Estimated by a model fitted to DFT

Formula, Functional, Remark, Interfacial work of separation [J m-2]
orthorhombic TiB (001) with a cubic AuZn (110) overlayer, ML-estimated r²SCAN+rVV10, -, 3.14
Fe (110) on a MnP-structured PdSi (011) substrate, ML-estimated r²SCAN+rVV10, "this method has passed no lab check, and failed one on pairs that react", 3.47
Mg(0001) on ZrSiO4(100) (zircon structure), ML-estimated r²SCAN+rVV10, this method failed a lab check: a work of adhesion's change between two substrates, 0.94
orthorhombic SrHfO3 (010) with a tetragonal Ba3In2O6 (001) overlayer, ML-estimated r²SCAN+rVV10, -, 2.72
tetragonal CdZnTe2 (100) [zincblende (110)] with an orthorhombic Ru5Si3 (110) overlayer, ML-estimated r²SCAN+rVV10, this method failed a lab check: work of separation, 1.81
Cu (001) on a Mg-terminated cubic perovskite-structured KMgF3 (001) substrate, ML-estimated r²SCAN+rVV10, this method failed a lab check: a work of adhesion's change between two substrates, 0.5
tetragonal YPO4 (110) with a tetragonal Ta3B2 (100) overlayer, ML-estimated r²SCAN+rVV10, this method failed a lab check: work of separation, 1.31
tetragonal InPS4 (100) with a hexagonal YCu5 (11-21) overlayer, ML-estimated r²SCAN+rVV10, this method failed a lab check: work of separation, 1.68
tetragonal MgGeP2 (001) with a tetragonal Ba2CaWO6 (110) overlayer, ML-estimated r²SCAN+rVV10, -, 1.44
cubic CoSi (110) with a tetragonal CoPt (001) overlayer, ML-estimated r²SCAN+rVV10, -, 3.93
tetragonal ZnIn2Se4 (001) with a tetragonal ZrSiSe (001) overlayer, ML-estimated r²SCAN+rVV10, this method failed a lab check: work of separation, 0.32
Pm-3m Ti3InN(111) on Pnma Cr3C(010), ML-estimated r²SCAN+rVV10, -, 5